The dilute limit of Ta doping in fcc Au was studied in ML-DFT (r2SCAN), where its solution energy relative to the elemental solute equals 0.41 eV.

The dilute limit of Ba doping in body-centered cubic W was studied in ML-DFT (r2SCAN), where its solution energy relative to the elemental solute equals 7.27 eV.

Within ML-DFT (r2SCAN), a dilute Te solute in Ru [P63/mmc] is found to have a solution energy relative to the elemental solute of 1.91 eV.

The dilute limit of Ag doping in Ni [P63/mmc, No. 194] was studied in ML-DFT (r2SCAN), where its solution energy relative to the elemental solute equals 1.21 eV.

Within ML-DFT (r2SCAN), a dilute W solute in Sn [I41/amd] is found to have a solution energy relative to the elemental solute of 3.08 eV.

A dilute Zr solute in Ir [Fm-3m] was studied in ML-DFT (r2SCAN), where its solution energy relative to the elemental solute equals -2.32 eV.

A dilute Si solute in Al [P63/mmc] was studied in ML-DFT (r2SCAN), where its solution energy relative to the elemental solute equals 0.67 eV.

Within ML-DFT (r2SCAN), a dilute Hf solute in Nb [Im-3m] is found to have a solution energy relative to the elemental solute of 0.28 eV.

The dilute limit of Mo doping in In [P63/mmc, No. 194] was studied in ML-DFT (r2SCAN), where its solution energy relative to the elemental solute equals 2.26 eV.

Within ML-DFT (r2SCAN), a dilute Rh solute in Zn [P63/mmc] is found to have a solution energy relative to the elemental solute of -0.95 eV.

A dilute Se solute in Sc [I4/mmm] was studied in ML-DFT (r2SCAN), where its solution energy relative to the elemental solute equals -2.35 eV.

Within ML-DFT (r2SCAN), the dilute limit of Ga doping in bcc V is found to have a solution energy relative to the elemental solute of -0.95 eV.

Within ML-DFT (r2SCAN), the dilute limit of W doping in Mn [I-43m, No. 217] is found to have a solution energy relative to the elemental solute of 0.30 eV.

The dilute limit of Sc doping in Pb [I41/amd, No. 141] was studied in ML-DFT (r2SCAN), where its solution energy relative to the elemental solute equals -0.38 eV.